Estimates for ideal, clean interfaces

compound, functional, remark, ideal work of separation [J m-2]
cubic VIr3(111) with a tetragonal ZrAl3(001) overlayer, estimated r2SCAN+rVV10, -, 4.71
orthorhombic MoO3(100) with a cubic ScSe(100) overlayer, estimated r2SCAN+rVV10, this method failed a lab check: work of separation, 2.13
orthorhombic NiGe(001) with a cubic HoTl(100) overlayer, estimated r2SCAN+rVV10, -, 3.19
cubic SrMg(100) with an orthorhombic CaTi2O4(010) overlayer, estimated r2SCAN+rVV10, -, 1.8
W(100) (Pm-3n) with a tetragonal TaO2(110) overlayer, estimated r2SCAN+rVV10, -, 2.69
orthorhombic LaOS(201) with a cubic CoSi2(110) overlayer, estimated r2SCAN+rVV10, this method failed a lab check: work of separation, 1.31
R-3m PdCoO2(0001) on Pca21 HfO2(210), estimated r2SCAN+rVV10, this method failed a lab check: work of separation, 2.21
tetragonal AgInS2(110) with a cubic InP(110) overlayer, estimated r2SCAN+rVV10, -, 1.38
cubic Fe(100) with a tetragonal Sn(100) overlayer, estimated r2SCAN+rVV10, -, 3.21
tetragonal HgI2(001) with a cubic ScAl3(100) overlayer, estimated r2SCAN+rVV10, this method failed a lab check: work of separation, 0.87
interface between Zr(0001) and ZrSi(111), estimated r2SCAN+rVV10, "this method has passed no lab check, and failed one on pairs that react", 3.4
Fm-3m Au(111) on I4/mcm Pt3Ge(112), estimated r2SCAN+rVV10, -, 2.3
tetragonal MgF2(100) with a hexagonal NbSe2(0001) overlayer, estimated r2SCAN+rVV10, this method failed a lab check: work of separation, 0.23
hexagonal Hf5Ge3(0001) with a hexagonal Mg(10-10) overlayer, estimated r2SCAN+rVV10, -, 2.14
cubic Mo3Al2C(100) with a tetragonal NbAs(001) overlayer, estimated r2SCAN+rVV10, -, 4.67
Pd(001) on HfC(001) (rock salt structure), estimated r2SCAN+rVV10, "this method has passed no lab check, and failed one on pairs that react", 3.15
Sb(0001) on TiB(101) (FeB structure), estimated r2SCAN+rVV10, "this method has passed no lab check, and failed one on pairs that react", 1.46
P63/mmc AuSn(10-11) on P63/mcm Y5Ge3(10-10), estimated r2SCAN+rVV10, -, 2.73
cubic HoMg(110) with a hexagonal Nb4AlC3(0001) overlayer, estimated r2SCAN+rVV10, -, 3.02
cubic ScPt3(111) with a cubic V(111) overlayer, estimated r2SCAN+rVV10, -, 4.46
Fm-3m LaN(100) on Pm-3m SrTiO3(100), estimated r2SCAN+rVV10, -, 3.56
cubic ScS(100) with a tetragonal TiGa3(112) overlayer, estimated r2SCAN+rVV10, -, 1.72
trigonal BaMg2As2(0001) with a cubic Nb3Sn(111) overlayer, estimated r2SCAN+rVV10, this method failed a lab check: work of separation, 2.14
I-42d ZnGeAs2(110) on R-3 CaSnO3(10-14), estimated r2SCAN+rVV10, -, 1.17